Surrogate-model predictions

compound; symmetry; case; functional; remark; result
bulk 2H-MoS2; -; H on interstitial sites carrying total charge -1; estimated r2SCAN; -; migration barrier 0.53 eV
α-Al2O3; -; Ge substituting for Al beside Fe in place of one Al atom; estimated HSE06; -; binding energy (Fermi level at mid-gap) 0.44 eV
alpha-quartz SiO2; P3221; C occupying one Si site and Te occupying one O site on neighbouring sites; ML-estimated HSE06; -; binding energy in the neutral charge state 1.73 eV
β-Ga2O3; C2/m; K_Ga substitution paired with molybdenum at a gallium site; ML-estimated HSE06; -; energy released by the reaction K_Ga(-2) + Mo_Ga(0) → K_Ga–Mo_Ga(-2) 0.11 eV
monoclinic HfO2; P21/c; first-neighbour pair formed by the Ba-on-Hf substitution and an empty Hf lattice site; ML-HSE06; -; stabilization energy of the pair in Ba_Hf(0) + v_Hf(0) → Ba_Hf–v_Hf(0) 2.66 eV
4H-SiC; -; nearest-neighbour configuration of K substituting for C and a vacancy left by a missing C atom; ML-estimated HSE06; shallow levels aren't counted; transition level above valence band (+1/0) 1.39 eV
wurtzite GaN; P63mc; nearest-neighbour pair of the O_N substitutional defect and a single Ga atom replacing N; estimated HSE06; shallow levels aren't counted; (+3/+2) level measured from the valence band maximum 0.71 eV
zinc-blende CdTe; F-43m; Hf_Cd-Cd_i pair; estimated HSE06; shallow levels aren't counted; E(+2/+1) − E_VBM 1.43 eV
BAs; F-43m; interstitial Ti diffusion, zinc-blende, charge +4; ML-estimated HSE06; -; energy barrier for diffusion (excluding formation) 2.69 eV
zinc-blende InP; F-43m; Hf on In's site next to a vacancy of P; estimated HSE06; shallow levels aren't counted; E(+2/0) − E_VBM 0.73 eV
bixbyite In2O3; -; Ag_In-S_O complex; estimated HSE06; -; energy lowering upon pairing, Ag_In(-2) + S_O(0) → Ag_In–S_O(-2) 0.74 eV
wurtzite AlN; -; As on Al's site next to interstitial N; estimated HSE06; -; binding energy (positive if they attract) (As_Al(-2) + N_i(-1) → As_Al–N_i(-3)) 1.39 eV
crystalline InGaZnO4, with Ga and Zn ordered in rows; -; substitutional Al on the Ga sublattice paired with an Y atom occupying a Zn site; surrogate HSE06; -; binding energy of the +1 complex 0.05 eV
quartz-type GeO2; -; Y occupying one Ge site immediately neighbouring C at a site normally held by Ge; ML-estimated HSE06; shallow levels aren't counted; +1/0 level, VBM-referenced 1.28 eV
TiSi2; Fddd; Al(Si) diffusing via V(Si), C54; ML-predicted r2SCAN; -; kinetic barrier to long-range diffusion 1.1 eV
zinc-blende GaP; -; selenium atom occupying a phosphorus site next to zinc in place of one gallium atom; ML-HSE06; -; charge-neutral pair binding energy 2.82 eV
Cu2O; -; interstitial Ta atom in charge state +2, cuprite; surrogate HSE06; -; migration enthalpy 0.87 eV
silicon; -; Al on Si's site next to Ga on Si's site; ML-predicted HSE06; shallow levels aren't counted; position of the -1/-2 level above the VBM 0.85 eV
C; Fd-3m; 1NN complex of the Na interstitial with the As-on-C substitution; ML-HSE06; -; energy lowering upon pairing, As_C(0) + Na_i(+1) + e⁻ → As_C–Na_i(0) 1.62 eV
sinoite (Si2N2O); -; one Ge atom in place of a host Si atom as a nearest neighbour of an interstitial Na atom; estimated HSE06; shallow levels aren't counted; transition level above valence band (+1/-1) 4.15 eV
rock-salt TaC; -; P_Ta–V_Ta complex; ML-estimated r2SCAN; -; migration barrier 4.64 eV
rutile SnO2; P42/mnm; single C atom replacing O immediately neighbouring Cl substituting for O; estimated HSE06; -; complex binding energy for total charge +3 -0.23 eV
rhombohedral LaAlO3; R-3c; Mg on Al's site next to interstitial vanadium (V, which isn't a vacancy); ML-estimated DFT-HSE06; -; pairing energy for EF = Ev + Eg/2 (energy released on pairing) 0.63 eV
Hf0.5Zr0.5O2 in hafnia's polar orthorhombic form, with Hf and Zr in alternate (001) planes; -; N-on-O substitution immediately neighbouring one As atom in place of a host Zr atom; surrogate HSE06; -; binding energy of the neutral pair 3 eV
litharge-type SnO; -; Br_O-Ga_Sn pair; estimated HSE06; shallow levels aren't counted; ε(+1/0) − E_V 0.02 eV
hexagonal La2O3; P-3m1; Sr at a site normally held by La as a nearest neighbour of Fe occupying one La site; ML-HSE06; shallow levels aren't counted; transition level for -1/-2 relative to the VBM 2.88 eV
germanium; -; In substituting for Ge directly beside Si substituting for Ge; ML-predicted HSE06; -; neutral complex dissociation energy 0 eV
TiN; Fm-3m; H migration by the vacancy mechanism, rock-salt, on Ti's site, paired with a vacancy of Ti; estimated r2SCAN; -; activation energy for migration 2.88 eV
zinc-blende GaAs; -; tantalum substituting for gallium next to tellurium on the arsenic site; estimated HSE06; shallow levels aren't counted; +2/+1 level relative to the VBM 0.4 eV
wurtzite BeO; -; nearest-neighbour pair of Mo substituting for Be and La substituting for Be; ML-HSE06; shallow levels aren't counted; location of ε(-2/-3) above the valence band edge 9.12 eV
zircon, ZrSiO4; -; B_Zr-W_Zr complex; surrogate HSE06; shallow levels aren't counted; transition level above valence band (0/-1) 4.27 eV
CaF2; Fm-3m; empty F lattice site directly beside substitutional Ti on the Ca site; estimated HSE06; shallow levels aren't counted; +1/0 charge-state transition energy above the VBM 7.58 eV